Estimates for ideal, clean interfaces

## Pnma Ni2Ge(100) on Pnma Sb2S3(100)
ML-estimated r²SCAN+rVV10 results
remark: this method failed a lab check: work of separation
work of interfacial separation: 0.98 J m⁻²

## Fd-3m LaRu2(111) on Fm-3m PbTe(100)
ML-estimated r²SCAN+rVV10 results
remark: this method failed a lab check: work of separation
work of interfacial separation: 1.77 J m⁻²

## Pm(0001)/Ti8C5(0001) interface
ML-estimated r²SCAN+rVV10 results
work of interfacial separation: 3.36 J m⁻²

## TaP(001)/InGaAs2(001) [zincblende (100)] interface
ML-estimated r²SCAN+rVV10 results
remark: this method failed a lab check: work of separation
work of interfacial separation: 3.08 J m⁻²

## Pm-3m Po(100) on Fd-3m Si(100)
ML-estimated r²SCAN+rVV10 results
remark: this method failed a lab check: work of separation
work of interfacial separation: 1.14 J m⁻²

## ZrB12(100)/Pd4Se(001) interface
ML-estimated r²SCAN+rVV10 results
work of interfacial separation: 4.02 J m⁻²

## HoMg(110)/TiSb2(112) interface
ML-estimated r²SCAN+rVV10 results
work of interfacial separation: 2.24 J m⁻²

## Fm-3m Ir(111) on Fm-3m Li2Se(111)
ML-estimated r²SCAN+rVV10 results
remark: this method failed a lab check: work of separation
work of interfacial separation: 1.04 J m⁻²

## MgO2H2(0001)/Cu2ZnSiS4(010) interface
ML-estimated r²SCAN+rVV10 results
work of interfacial separation: 0.23 J m⁻²

## Li3As(10-10)/tetragonal BaTiO3(210) interface
ML-estimated r²SCAN+rVV10 results
work of interfacial separation: 1.26 J m⁻²

## SrMg(111)/CaSe(100) interface
ML-estimated r²SCAN+rVV10 results
remark: this method failed a lab check: work of separation
work of interfacial separation: 0.65 J m⁻²

## Au(111)/YAg(111) interface
ML-estimated r²SCAN+rVV10 results
work of interfacial separation: 3.21 J m⁻²